Estimates for ideal, clean interfaces

At the ML-r²SCAN+rVV10 level, Mo₃B₂ (100) (P4/mbm)/HfH₂ (101) (I4/mmm) shows a work of interfacial separation of 3.48 J m⁻². At the ML-r²SCAN+rVV10 level, ZrS (001) (P4/nmm)/RbO (013) (Immm) (remark: this method failed a lab check: work of separation) shows a work of interfacial separation of 0.25 J m⁻². According to ML-r²SCAN+rVV10, YBO₃ (100) (Cmcm)/SrSe (100) (Fm3̄m) has a work of interfacial separation of 0.9 J m⁻². At the ML-r²SCAN+rVV10 level, Pnma Ca3SiO(110) on P21/c Bi2O3(010) shows a work of interfacial separation of 1.04 J m⁻². According to ML-r²SCAN+rVV10, TbHg (110) (Pm3̄m)/CaF₂ (110) (Fm3̄m) (remark: this method failed a lab check: work of separation) has a work of interfacial separation of 1.07 J m⁻². At the ML-r²SCAN+rVV10 level, P213 RuGe(100) on P42/mnm ZnSb2O6(100) shows a work of interfacial separation of 1.79 J m⁻². According to ML-r²SCAN+rVV10, HfMo₂ (100) (Fd3̄m)/Li (100) (Im3̄m) has a work of interfacial separation of 2.24 J m⁻². According to ML-r²SCAN+rVV10, PrCd (110) (Pm3̄m)/Nb₃Au (100) (Pm3̄n) has a work of interfacial separation of 2.76 J m⁻².